For Nb0.69Pd0.31: ML-estimated coefficient of thermal expansion ≈ 9 ppm/°C
For ZrZnSb: ML-estimated total thermal conductivity ≈ 7.4 W/(m K)